Machine-learning estimates (not simulated directly)

We ran ML-DFT-r2SCAN on SrLa2Mn3N6 [C2] and found that its V/N is 14.2 Å^3/atom.